{"compound": "Lu5Zr2TiN8", "space_group": "P-4m2, No. 115", "method": "ML-DFT-r2SCAN", "bulk modulus B [GPa]": 212}
{"compound": "LiSrIn4(111)", "space_group": "Cmcm, No. 63", "method": "ML-DFT-r2SCAN", "surface energy γ [J/m2]": 0.6}
{"compound": "AgInP4S6", "space_group": "P3, No. 143", "system": "temperature: 300", "method": "ML-DFT-r2SCAN", "average LTC at 300 K excluding isotope scattering, from r2SCAN Boltzmann transport calculations [W m-1 K-1]": 0.8}
{"compound": "Sr5P3O13", "space_group": "P63/m, No. 176", "method": "ML-DFT-r2SCAN", "average linear thermal expansion coefficient at 300 K [10⁻⁶/K]": 11}
{"compound": "HfW3", "space_group": "Immm, No. 71", "system": "neutral tungsten-site vacancy, W-rich regime", "method": "ML-DFT-r2SCAN", "E_f [eV]": 3.5}
{"compound": "Na2LiCuAl4Si2", "space_group": "I4/mmm, No. 139", "method": "ML-DFT-r2SCAN", "modulus of rigidity [GPa]": 32}
{"compound": "K4Ru2OF10", "space_group": "I4/mmm", "method": "ML-r2SCAN+rVV10", "remark": "without LO-TO splitting", "highest-frequency Γ mode without LO–TO splitting [1/cm]": 895}
{"compound": "Ba4N2S", "space_group": "Cmcm, No. 63", "system": "temperature: 300 K", "method": "ML-DFT-r2SCAN", "isotopically pure lattice thermal conductivity [W m-1 K-1]": 1.0}
{"compound": "Pd2AuHg", "space_group": "Fm-3m", "method": "ML-DFT-r2SCAN", "plasma frequency ω_p [eV]": 6.3}
{"compound": "CuAlCr4S8", "space_group": "F-43m", "method": "ML-DFT-HSE06", "predicted band gap [eV]": 2.0}
{"compound": "Sn2PdBi5", "space_group": "Cm", "system": "(20-1) surface", "method": "ML-r2SCAN+rVV10", "surface energy γ [J/m2]": 0.5}
{"compound": "Ta2Au3Mo4", "space_group": "C2/m, No. 12", "method": "ML-DFT-r2SCAN", "formation enthalpy [eV atom⁻¹]": 0.0}
{"compound": "amorphous Hf0.87Y0.07P0.06Ox", "method": "ML-r2SCAN+rVV10", "remark": "a learned potential made the glass", "elastic modulus (E) [GPa]": 140}
{"compound": "NaZr5Sb10", "space_group": "Amm2", "method": "ML-DFT (LDA)", "formation enthalpy [eV atom⁻¹]": -0.6}
{"compound": "Ti5Ge3 in contact with SiGe(110)", "method": "ML-DFT-r2SCAN", "γ_int [J/m2]": 0.8}
{"compound": "MoSi2N4 monolayer supported on TaN(100)", "method": "ML-r2SCAN+rVV10", "work of separation without relaxation [J/m2]": 0.9}